Rough figures, taken from calculations and perturbed at random

According to approximate HSE06, Cl on S's site next to Cl on S's site in 2H-WS2 (P63/mmc) has a (+/0) thermodynamic transition level above the valence band edge of 1.61 eV.
According to approximate HSE06, hafnium at the indium position neighboring nitrogen at the oxygen position in bixbyite In2O3 (Ia-3) has a binding energy Eb for Hf_In^{+} + N_O^{-} -> (Hf_In-N_O)^{0} (positive means attraction) of 0.37 eV.
At the approximate r2SCAN level, tin diffusing interstitially in tetragonal SrTiO3 (I4/mcm) (q=+4) shows a migration barrier in all three dimensions of 2.32 eV.
According to approximate HSE06, chlorine at the selenium position neighboring a hydrogen interstitial defect in 2H-WSe2 has a binding energy Eb for Cl_Se^{0} + H_i^{0} -> (Cl_Se-H_i)^{0} (positive means attraction) of 0.49 eV.
At the approximate r2SCAN level, lanthanum diffusing interstitially in zinc-blende BN (F-43m) (q=+3) (remark: In r2SCAN a form with the displaced host atom further from the guest, or the host further rearranged, lies up to 1.0 eV below the lowest compact form) shows a migration barrier in all three dimensions of 3.84 eV.
According to approximate HSE06, aluminum at the tin position neighboring indium at the tin position in rutile SnO2 (P42/mnm) has a (0/-) thermodynamic transition level below the conduction band edge of 2.39 eV.
At the approximate HSE06 level, Ga on Zn's site next to Ga on Zn's site in InGaZnO4 (P2/m) (an ordered alloy) shows a binding energy Eb for EF at midgap (positive means attraction) of -0.75 eV.
According to approximate HSE06, nitrogen on a lattice site neighboring oxygen on a lattice site in cubic diamond (C) has a binding energy Eb for N_C^{+} + O_C^{0} -> (N_C-O_C)^{+} (positive means attraction) of 3.32 eV.
At the approximate HSE06 level, boron at the silicon position neighboring an oxygen interstitial defect in β-Si3N4 (remark: B_Si–O_i(0) can rearrange into a lower defect; B_Si–O_i can rearrange into a lower defect) shows a (0/-) thermodynamic transition level above the valence band edge of 1.31 eV.
According to approximate HSE06, boron on a lattice site neighboring indium on a lattice site in diamond cubic Si has a (0/-) thermodynamic transition level above the valence band edge of 0.88 eV.
According to approximate HSE06, niobium at the hafnium position neighboring yttrium at the hafnium position in baddeleyite-type HfO2 has a (-/2-) thermodynamic transition level above the valence band edge of 4.72 eV.
At the approximate HSE06 level, fluorine at the nitrogen position neighboring manganese at the gallium position in wurtzite GaN (P63mc) shows a (2+/+) thermodynamic transition level above the valence band edge of 0.34 eV.